Output of a DFT surrogate for known or invented materials:

Calculations on N replacing Se (NSe) in zinc phosphorus triselenide (R-3, No. 148) with ML-r²SCAN+rVV10 with HSE06 band edges (remark: further charges may be stable) yield a charge-state transition level (0/-) referenced to the VBM of 0.2 eV. With ML-r²SCAN, we obtain for a dilute Al solute in Pt (Fm-3m) an enthalpy of solution from the pure element of -3.0 eV. With ML-r²SCAN with HSE06 band edges, we obtain for Nb5Si3 on SiGe(110) (remark: this method failed a lab check) an n-type Schottky barrier height of 0.6 eV. Calculations on the (11-20) surface plane of Pb2Ti2C (P-3m1, No. 164) with ML-r²SCAN yield a work function of 4.0 eV. With ML-HSE, we obtain for amorphous As22Sb18Ge10Si27Se23 (remark: a learned potential made the glass) a predicted E_g (without band tails) of 1.6 eV. With ML-HSE, we obtain for As replacing Se (AsSe) in molybdenum diselenide (P6_3/mmc, No. 194) (remark: further charges may be stable) a charge-state transition level (0/-) referenced to the VBM of 0.1 eV. With ML-r²SCAN, we obtain for ZrVMo14 (Cmmm) an unscreened plasma frequency of 6.9 eV. With ML-r²SCAN, we obtain for CsHg2GaSe4 (P3121) a predicted E_g of 1.7 eV. Calculations on the (213) surface of IrUO4 (I41/amd) with ML-r²SCAN yield an E_surf of 1.1 J/m2. Calculations on glassy (In2O3)0.282(Sc2O3)0.244(SnO2)0.473 with ML-r²SCAN+rVV10 (remark: a learned potential made the glass) yield an energy of formation from the elements of -2.4 eV per atom. Calculations on TaNa4Sb3S9 (Pca2_1, No. 29) with ML-r²SCAN+rVV10 yield a ΔE_f of -0.9 eV per atom. Calculations on the In0.25Al0.125Ga0.625As–In0.0625Al0.25Ga0.6875As0.5P0.5 heterointerface on GaAs(001) with ML-HSE06+SOC (remark: this method failed a lab check) yield a ΔE_c (In0.0625Al0.25Ga0.6875As0.5P0.5 relative to In0.25Al0.125Ga0.625As) of 0.4 eV. With ML-r²SCAN, we obtain for a neutral In vacancy in Sr10In2N3 (C2/m) (In-rich) a defect formation enthalpy ΔH_f of 1.6 eV. With ML-r²SCAN+rVV10, we obtain for MoSe2S6 (R3, No. 146) a ΔE_f of -0.2 eV per atom. With an ML model of a dielectric-dependent hybrid+SOC, we obtain for NaNbO3/PbTiO3 on LaScO3(001) (remark: this method failed a lab check) a ΔE_v (NaNbO3 relative to PbTiO3) of -0.9 eV. Calculations on Ca3Mn3Al4Ge8O28 (Cm) with ML-DD-r²SCANH with spin-orbit coupling yield a predicted E_g of 4.5 eV. With ML-r²SCAN, we obtain for Ni5IrFe4 (C2/m, No. 12) a predicted E_g of 0.0 eV. Calculations on H on O's site in PdSeO4 (C2/c) with ML-HSE (remark: further charges may be stable) yield a charge-state transition level (+/0) referenced to the VBM of 0.4 eV. With ML-r²SCAN, we obtain for amorphous SiO2/HfO2 with an oxide layer of 75% Li and 25% Ba (remark: a learned potential made the glass; this method failed a lab check; the HfO2 is largely crystalline) a V_t shift of -1.07 V. Calculations on the amorphous ZrO2–Ba3Ta interface with ML-r²SCAN (remark: a learned potential made the glass; this method failed a lab check) yield an EWF of 3.5 eV. With ML-r²SCAN+rVV10, we obtain for IrSrBa2O6 (Fm-3m, No. 225) an effective mass of electrons of 0.9 m0. Calculations on Y2SiO5(10-1) [C2/c] deposited on LiI(100) [Fm-3m] with ML-r²SCAN+rVV10 with HSE06 band edges yield a ΔE_v (Y2SiO5 relative to LiI) of -2.1 eV. With ML-r²SCAN+rVV10 with HSE06 band edges, we obtain for ZrO2(11-1) [P2_1/c] deposited on KPrTe2(10-14) [R-3m] (remark: 4f levels left out) a ΔE_v (ZrO2 relative to KPrTe2) of -3.2 eV. With ML-r²SCAN, we obtain for Ag3CuLa2 (Pmm2, No. 25) an unscreened plasma frequency of 4.2 eV. With ML-r²SCAN, we obtain for amorphous Ga87Fe13 oxide (remark: a learned potential made the glass) a form. energy of -2.2 eV per atom. Calculations on the (111) surface plane of Ga2Na2Te3S (C2, No. 5) with ML-r²SCAN yield an ionization energy of 5.3 eV. Calculations on the amorphous Zr0.8Be0.2O1.8/4H-SiC heterojunction with ML-r²SCAN with hybrid band edges (remark: a learned potential made the glass; this method failed a lab check) yield a ΔE_c (Zr0.8Be0.2O1.8 minus 4H-SiC) of 0.5 eV. Calculations on AlCo5Ni4 (C2) with ML-r²SCAN yield a modulus of elasticity in shear of 93 GPa. With an ML model of a dielectric-dependent hybrid+SOC, we obtain for the LaGaO3–K0.5Na0.5Ta0.75Nb0.25O3 heterointerface on SrSn0.5Ti0.5O3(001) (remark: this method failed a lab check) a ΔE_c (K0.5Na0.5Ta0.75Nb0.25O3 relative to LaGaO3) of -2.0 eV. Calculations on glassy (La2O3)0.235(HfO2)0.471(GeO2)0.222(Ta2O5)0.072 with ML-r²SCAN+rVV10 (remark: a learned potential made the glass) yield an energy of formation from the elements of -3.4 eV per atom. With ML-HSE, we obtain for S on F's site in Ba2In(CO3)2F3 (Pbcn) (remark: further charges may be stable) a charge-state transition level (+/0) referenced to the VBM of 2.3 eV. Calculations on the (301) surface of Pt5Ga2 (Ibam) with ML-r²SCAN yield a work function of 5.2 eV.